ML estimates for possibly hypothetical materials:

Q: What does ML-DFT-HSE06 give for the (11-3) surface of Ca<sub>3</sub>FeNb<sub>3</sub>O<sub>13</sub>Rb in C2/c (from the bulk band edges)?
A: The ionisation energy is 7.07 eV.

Task: estimate the ML-r2SCAN+rVV10 result for the (010) surface of Au<sub>2</sub>O<sub>4</sub>RbSi in I222 (from the bulk band edges).
Answer: ionisation energy 5.25 eV

Task: estimate the ML-DFT-HSE06 result for the (010) surface of MgRuF<sub>6</sub> (magnesium ruthenium fluoride) in P-1 (from the bulk band edges).
Answer: ionisation energy 9.12 eV

Q: What does ML-DFT-HSE06 give for the (10-14) surface of LuLaO<sub>3</sub> (lutetium lanthanum oxide) in R-3c (from the bulk band edges)?
A: The ionisation energy is 6.37 eV.